Compound & Symmetry & Case & Theory & Remark & Result \\
\hline
CaGe(PO₄)₂ & C2/m, no. 12 & O interstitial & ML-r2SCAN with HSE06 band edges & further charges may be stable & donor level (+/0) above Ev 1.63 eV \\
Y₁₂Tl₃InC₄ & P1, no. 1 & - & ML-r2SCAN+rVV10, quasi-harmonic to first order & - & mean linear thermal expansion coefficient at 300 K from r2SCAN 8.4 ppm/°C \\
Na₂LiAlF₆ & R3, no. 146 & - & ML-r2SCAN & - & formation energy -3.44 eV atom⁻¹ \\
Rh(111) on KCl(110) (rock salt structure) & - & - & ML-r2SCAN+rVV10 with HSE06 band edges & - & Ec − EF at the interface 2.80 eV \\
amorphous Te-Si-Sb (18 at.% Si and 10 at.% Sb, balance Te) & - & - & ML-HSE06 & a learned potential made the glass & estimated energy gap excluding band tails 1.50 eV \\
In0.125Ga0.875As0.1875Sb0.8125/In0.5Al0.5As0.5625Sb0.4375 on GaSb(001) & - & - & ML-HSE06+SOC & this method failed a lab check & conduction band step from the first layer to the second layer 0.19 eV \\
SrZnGaAl2 & Imm2 & - & ML-r2SCAN & - & compression modulus 61 GPa \\
Ca₃GaN₃ & C2/m, no. 12 & - & ML-r2SCAN & - & formation energy -0.94 eV atom⁻¹ \\
amorphous Zn45Ta43Hf12 oxide & - & - & ML-r2SCAN+rVV10 & a learned potential made the glass & Young's modulus E 100 GPa \\
Sc₂LiS & P2/m, no. 10 & - & ML-r2SCAN+rVV10 & - & shear elastic modulus 31.5 GPa \\
NdAcBe₂O₅ & Cc, no. 9 & - & ML-r2SCAN & - & static relative permittivity 28.9 \\
tetragonal BiOBr(001)/cubic BaTe(100) & - & - & ML-r2SCAN+rVV10 with HSE06 band edges & - & valence band step from the substrate to the film -2.96 eV \\